Values estimated by a neural network for known or invented materials (not first-principles results):

Calculations on orthorhombic CdIn2Ga2HgTe8 (C2221, orthorhombic) with ML-r2SCAN+rVV10 and r2SCAN yield a longitudinal piezoelectric g constant maximised over direction of 23 mV m/N.